{"formula": "a-Ta₀.₄₃Nb₀.₃₆La₀.₂₁O₂.₂₉", "xc": "ML-r2SCAN+rVV10", "remark": "a learned potential made the glass", "mass density ρ_m [g/cm^3]": 6.24}
{"formula": "Y2Ir2Al3", "sg": "P-42m", "xc": "ML-DFT-PBEsol", "modulus of rigidity [GPa]": 41.6}